Machine-learning estimates, not calculations

We ran ML-predicted HSE06 on the complex formed by a silicon monovacancy and interstitial chromium in 4H-CSi (P6_3mc) and found that its pairing energy (V_Si⁻² + Cr_i⁺¹ ⇌ (V_Si–Cr_i)⁻¹, positive = bound) is 4.74 eV.
When P on Y's site next to interstitial O in cubic Y2O3 (Ia-3) is calculated with surrogate HSE06, the pairing energy (P_Y⁺² + O_i⁺¹ ⇌ (P_Y–O_i)⁺³, positive = bound) is -0.06 eV.
We ran ML-predicted HSE06 on Mn on Al's site next to O on N's site in wurtzite AlN (P63mc) (remark: shallow levels aren't counted) and found that its charge-state transition level (-1/-2) under the CBM is 0.07 eV.
When the complex formed by an oxygen-on-arsenic substitution and an arsenic monovacancy in CuAu-I ordered In0.5Ga0.5As (ordered alloy phase) is calculated with ML-predicted HSE06, the pairing energy (O_As⁺¹ + V_As⁺¹ ⇌ (O_As–V_As)⁺², positive = bound) is 0.09 eV.
When C on B's site next to interstitial Mn in h-BN (P63/mmc) is calculated with ML-HSE06, the pairing energy (C_B⁺¹ + Mn_i⁺² ⇌ (C_B–Mn_i)⁺³, positive = bound) is -1.86 eV.
When the complex formed by an yttrium-on-zinc substitution and interstitial hydrogen in SeZn is calculated with surrogate HSE06 (remark: shallow levels aren't counted), the charge-state transition level (+2/0) referenced to the VBM is 1.19 eV.
When the complex formed by a silicon-on-oxygen substitution and interstitial cobalt in o-HfO2 (Pca2_1) is calculated with surrogate HSE06, the pairing energy (Si_O⁺² + Co_i⁺¹ ⇌ (Si_O–Co_i)⁺³, positive = bound) is 0.8 eV.
We ran surrogate HSE06 on the complex formed by a niobium-on-silicon substitution and an oxygen-on-nitrogen substitution in β-N4Si3 (P6_3/m) and found that its pairing energy (Fermi energy at mid-gap, positive = bound) is 0.33 eV.